Approximate values from a learned model for known or invented materials (not first-principles results):

- Pt15Te8V6 (Cmcm): ML-r²SCAN second-order elastic constant C33 131 GPa
- Al2Ca6Ga11Ir2Ru5 (P6/mmm): ML-r²SCAN second-order elastic constant C33 181 GPa
- Hf2HgN (P6_3/mmc): ML-r²SCAN second-order elastic constant C33 268 GPa
- BePSi (P4_32_12): ML-r²SCAN second-order elastic constant C33 180 GPa
- GaAg3Hg6B2O12 (Pmn21): ML-r²SCAN second-order elastic constant C33 105 GPa
- AuNbTa (P2_1/m): ML-r²SCAN second-order elastic constant C33 291 GPa
- Cs2GeO4Sr (I-4): ML-r²SCAN second-order elastic constant C33 64 GPa
- O9TiV3 (Cc): ML-r²SCAN+U and HSE06 second-order elastic constant C33 87 GPa
- As4Mn2O20Sc3Zr2 (I-4m2): ML-r²SCAN second-order elastic constant C33 293 GPa
- AlIrNbZn (P4mm): ML-r²SCAN second-order elastic constant C33 237 GPa
- Ba3SSe2 (Immm): ML-r²SCAN+rVV10 second-order elastic constant C33 73 GPa
- Cr2In5 (P4/mbm): ML-r²SCAN second-order elastic constant C33 111 GPa